NiSbAsO4 (P-1) / ML-r²SCAN / m*_DOS (electrons): 2.62 m_0
B4H5C2O6 (No. 4) / ML-r²SCAN+rVV10 / m*_DOS (electrons): 4.2 m_0
F6H8N2Ti (No. 4) / ML-r²SCAN+rVV10 / m*_DOS (electrons): 24.8 m_0
NaInTeS (I212121) / ML-r²SCAN+rVV10 / m*_DOS (electrons): 0.246 m_0